Estimates from a network trained on simulations for possibly hypothetical materials (not simulated directly).

crystal, functional, minimum interfacial distance [Å]
RbAgO(100)/Ag3AsS4(010) junction, ML-r2SCAN+rVV10, 2.4
CuAl(001)/HfSi(210) junction, ML-r2SCAN+rVV10, 2.3